Crystal & Space group & Functional & Real relative permittivity (n² − k²) at 633 nm \\
\hline
tetragonal Hf15Sc2Ti10Ga3Au20 & P4mm & ML-r2SCAN & 1 \\
tetragonal La8Y4Cu3Ni3Au6 & P4/mmm & ML-r2SCAN & -7 \\
La6Zr6Zn25Pd3 & C2 & ML-r2SCAN & -5 \\
orthorhombic Zr3Ti13Ir3OsRh2 & Pmmm & ML-r2SCAN & 1 \\